Surrogate-model predictions

A Mn_Al substitution paired with a Sn atom occupying an Al site in wurtzite AlN was studied in ML-estimated HSE06 (remark: shallow levels aren't counted), where its (+2/+1) level measured from the valence band maximum equals 0.8 eV.
Within ML-estimated HSE06, Sn on Hf's site next to interstitial O in ferroelectric orthorhombic HfO2 (remark: shallow levels aren't counted) is found to have a +2/0 thermodynamic level (from VBM) of 0.98 eV.
Within estimated HSE06, the Fe_Si substitutional defect paired with interstitial Cu at nearest-neighbour distance in alpha-quartz SiO2 [P3221] (remark: shallow levels aren't counted) is found to have a 0/-2 level relative to the VBM of 6.74 eV.
Within ML-estimated HSE06, Nb substituting for Zr beside Nb on the Zr site in monoclinic ZrO2 (remark: shallow levels aren't counted) is found to have a transition level above valence band (-1/-2) of 4.68 eV.
Within ML-HSE06, Zr on In's site next to interstitial N in bixbyite In2O3 [Ia-3] (remark: shallow levels aren't counted) is found to have a transition level above valence band (+1/0) of 1.65 eV.
Sb on Al's site next to Sn on Al's site in α-Al2O3 was studied in surrogate HSE06 (remark: shallow levels aren't counted), where its ε(+1/-1) referenced to the valence band edge equals 5.62 eV.
Within ML-estimated HSE06, Zr on the B sublattice and the Be-on-B substitution on neighbouring sites in bulk hexagonal BN (remark: shallow levels aren't counted) is found to have a transition level for -1/-2 relative to the VBM of 5.14 eV.
Ag in place of one In atom paired with C replacing a P atom in zinc-blende InP [F-43m] was studied in estimated HSE06 (remark: shallow levels aren't counted), where its thermodynamic charge transition level (+1/0) from the valence band equals 0.07 eV.
A nearest-neighbor pair of a V_C vacancy and a Cl atom occupying a Si site in 4H-SiC [P63mc] was studied in estimated HSE06 (remark: shallow levels aren't counted), where its transition level above valence band (+1/0) equals 1.87 eV.
Ga substituting for Sn paired with Nb at a site normally held by Sn at nearest-neighbour distance in α-SnO [P4/nmm] was studied in ML-HSE06 (remark: shallow levels aren't counted), where its transition level above valence band (+1/0) equals 0.01 eV.
Within surrogate HSE06, a F_O substitution next to interstitial copper in ceria (CeO2) (remark: shallow levels aren't counted) is found to have a position of the +2/0 level above the VBM of 3.16 eV.
The nearest-neighbour configuration of P at a site normally held by Ga and a single Ni interstitial in monoclinic Ga2O3 was studied in ML-estimated HSE06 (remark: shallow levels aren't counted), where its +2/0 thermodynamic level (from VBM) equals 3.44 eV.
C on the La sublattice with Cu at an interstitial site as its nearest neighbour in A-type La2O3 was studied in ML-estimated HSE06 (remark: shallow levels aren't counted), where its transition level above valence band (0/-2) equals 3.82 eV.
Within surrogate HSE06, one Ge atom in place of a host Si atom next to substitutional Ca on the Si site in beta-Si3N4 [P63/m] (remark: shallow levels aren't counted) is found to have a transition level for 0/-1 relative to the VBM of 1.33 eV.
Within surrogate HSE06, a nearest-neighbor pair of Mg on the Sc site and B replacing a Sc atom in bixbyite Sc2O3 (remark: shallow levels aren't counted) is found to have a position of the 0/-1 level above the VBM of 1.11 eV.
Interstitial Cl next to interstitial N in wurtzite GaN [P63mc] was studied in surrogate HSE06 (remark: shallow levels aren't counted), where its ε(+1/0) referenced to the valence band edge equals 1.92 eV.
Within estimated HSE06, a complex of a Be atom occupying a Hf site and Y in place of one Hf atom in Hf0.5Zr0.5O2 in hafnia's polar orthorhombic form, with Hf and Zr in alternate (001) planes (remark: shallow levels aren't counted) is found to have a -1/-3 thermodynamic level (from VBM) of 1.8 eV.
A nearest-neighbor pair of an oxygen interstitial and sodium in place of one tungsten atom in bulk 2H-WS2 was studied in ML-HSE06 (remark: shallow levels aren't counted), where its -2/-3 charge-state transition energy above the VBM equals 1.17 eV.
Ga on the As site paired with Li replacing a Ga atom in ZB GaAs was studied in ML-estimated HSE06 (remark: shallow levels aren't counted), where its transition level above valence band (-1/-2) equals 0.83 eV.
One Mn atom in an interstitial position paired with N at an interstitial site at nearest-neighbour distance in cubic Y2O3 was studied in estimated HSE06 (remark: shallow levels aren't counted), where its transition level above valence band (-2/-3) equals 4.8 eV.
Within estimated HSE06, the O vacancy with a single Re atom replacing Mg as its nearest neighbour in rock-salt MgO (remark: shallow levels aren't counted) is found to have a transition level above valence band (+1/0) of 4.78 eV.
K occupying one Al site adjacent to C substituting for As in zinc-blende AlAs [F-43m] was studied in ML-HSE06 (remark: shallow levels aren't counted), where its transition level above valence band (+1/-1) equals 0.53 eV.
An interstitial F atom and Cl on the O sublattice side by side in rutile SnO2 was studied in ML-HSE06 (remark: shallow levels aren't counted), where its +1/0 level, VBM-referenced equals 0.72 eV.
Substitutional As on the Ge site immediately neighbouring W occupying one Ge site in quartz-type GeO2 was studied in ML-predicted HSE06 (remark: shallow levels aren't counted), where its +1/-1 level, VBM-referenced equals 4.31 eV.